Predictions of a model fitted to DFT for possibly hypothetical materials (not calculations).

ML-r2SCAN+rVV10 gives V₂P₃Se₈ [R3̄m] a P-wave velocity V_P of 3.27 km/s.
ML-r2SCAN gives InWMn₂ [Fm3̄m] a P-wave velocity V_P of 4.29 km/s.